{"formula": "Li14Mn2O9", "sg": "P-3", "case": "(10-10) surface, from the bulk band edges", "xc": "ML-r2SCAN+U", "valence band maximum below the vacuum level [eV]": 3.1}
{"formula": "C2H3CuN4S", "sg": "P21/c", "case": "(10-2) surface, from the bulk band edges", "xc": "ML-DFT-r2SCAN", "valence band maximum below the vacuum level [eV]": 4.7}